Estimates, from a fitted model

Columns: ML-estimated band gap [eV]; ML-estimated static permittivity; ML-estimated formation enthalpy [eV/at.]
RbAlGeSe₄ | 2.5, 8.1, -0.94
KCaTl₃ZnI₈ | 3.0, 11.9, -1.04
barium mercury selenide (Ba₂HgSe₅) (Pnma) | 1.7, 13.9, -1.26
SrCl₁.₄Br₀.₆ | 6.9, 7.9, -2.78
Co₃Ni₃Ge₃I₂O₁₂ | 3.1, 8.2, -1.45
potassium thallium sulfide (K₀.₁₂Tl₁.₈₈S₃) | 1.8, 25.3, -0.29
CaFe2O4-type SrSm₂O₄ | 5.1, 20.1, -3.59
indium gallium arsenide (In₀.₇₆Ga₀.₂₄As) (F-43m) | 0.53, 14.7, -0.31